Estimated by a model fitted to DFT

At the ML-predicted HSE06 level, one O atom in place of a host C atom as a nearest neighbour of one S atom in place of a host Si atom in 4H-SiC shows a binding energy (positive if they attract) (O_C(0) + S_Si(+1) → O_C–S_Si(+1)) of 2.44 eV.

According to ML-HSE06, K on Ga's site next to Sc on Ga's site in hexagonal GaN has a binding energy (attraction positive) for K_Ga(+1) + Sc_Ga(0) → K_Ga–Sc_Ga(+1) of 0.14 eV.

According to surrogate HSE06, the Hf_Zr-Na_Zr pair in monoclinic ZrO2 has a pair binding energy at total charge -1 of 0.01 eV.

According to ML-estimated HSE06, interstitial Fe next to interstitial Li in monoclinic HfO2 has a defect-pair binding energy for Fe_i(0) + Li_i(+1) → Fe_i–Li_i(+1) of 0.21 eV.

At the ML-predicted HSE06 level, Ga on the B site beside substitutional C on the B sublattice in c-BN shows an association energy for C_B(0) + Ga_B(0) → C_B–Ga_B(0) of 0.59 eV.

At the surrogate HSE06 level, S on Si's site next to interstitial Mn in diamond cubic Si [Fd-3m] shows a binding energy when E_F lies at mid-gap of 1.23 eV.

At the ML-predicted HSE06 level, W occupying one Al site paired with C on the O sublattice at nearest-neighbour distance in theta-Al2O3 [C2/m] shows a binding energy of the pair in charge state +6 of -2.71 eV.

According to estimated HSE06, a nearest-neighbor pair of Be replacing a C atom and Ag at a C site in C [Fd-3m] has a binding energy (positive if they attract) (between neutral defects) of 6.77 eV.